Surrogate-model predictions

Q: What does ML-predicted r²SCAN+rVV10 give for a film of cubic magnesium aluminate (110) on cubic niobium iron antimonide (110)?
A: The work of separation is 2 J m⁻².

Task: estimate the ML-predicted r²SCAN+rVV10 result for a film of tetragonal Ta2Se(001) on orthorhombic titanium monoboride (001).
Answer: work of separation 1.3 J m⁻²

Task: estimate the ML-predicted r²SCAN+rVV10 result for scandium(0001) in contact with molybdenum disilicide-type molybdenum disilicide (101) (remark: this method has passed no lab check, and failed one on pairs that react).
Answer: work of separation 4 J m⁻²

Q: What does ML-predicted r²SCAN+rVV10 give for palladium(111) in contact with CrB-type yttrium monosilicide (010) (remark: this method has passed no lab check, and failed one on pairs that react)?
A: The work of separation is 3.6 J m⁻².

Task: estimate the ML-predicted r²SCAN+rVV10 result for a film of tetragonal V3S(110) on hexagonal Mo2GaC(0001).
Answer: work of separation 4.2 J m⁻²

Q: What does ML-predicted r²SCAN+rVV10 give for a film of hexagonal Ta3AlC2(0001) on hexagonal titanium aluminum carbide 312 (0001)?
A: The work of separation is 5.4 J m⁻².

Q: What does ML-predicted r²SCAN+rVV10 give for a film of rhombohedral boron(01-12) on hexagonal barium nickelate (11-20)?
A: The work of separation is 2.8 J m⁻².

Task: estimate the ML-predicted r²SCAN+rVV10 result for Pm-3n V3Sn(110) on Fm-3m Ag(100).
Answer: work of separation 2.8 J m⁻²

Q: What does ML-predicted r²SCAN+rVV10 give for a film of cubic PrMg(110) on cubic titanium nitride (100)?
A: The work of separation is 1.6 J m⁻².

Q: What does ML-predicted r²SCAN+rVV10 give for a film of cubic MgPd(110) on monoclinic SrGa4O7(001) (remark: this method failed a lab check: work of separation)?
A: The work of separation is 1.7 J m⁻².

Q: What does ML-predicted r²SCAN+rVV10 give for a film of orthorhombic nickel diantimonide (010) on rhombohedral manganese titanate (01-12) (remark: this method failed a lab check: work of separation)?
A: The work of separation is 0.7 J m⁻².

Task: estimate the ML-predicted r²SCAN+rVV10 result for a film of hexagonal gallium nitride (11-20) on tetragonal CuBSe2(101).
Answer: work of separation 1 J m⁻²

Q: What does ML-predicted r²SCAN+rVV10 give for a film of monoclinic Zn3Mo2O9(001) on orthorhombic Ag2BaSnSe4(001)?
A: The work of separation is 1.1 J m⁻².

Task: estimate the ML-predicted r²SCAN+rVV10 result for a film of hexagonal titanium(0001) on tetragonal TaRu(101).
Answer: work of separation 4.7 J m⁻²

Task: estimate the ML-predicted r²SCAN+rVV10 result for Al3Sc(111) in contact with MoN-terminated δ-MoN-type molybdenum mononitride (11−20) (remark: this method has passed no lab check, and failed one on pairs that react).
Answer: work of separation 3.5 J m⁻²

Q: What does ML-predicted r²SCAN+rVV10 give for a film of cubic tantalum(110) on cubic TiIr3(110)?
A: The work of separation is 6.4 J m⁻².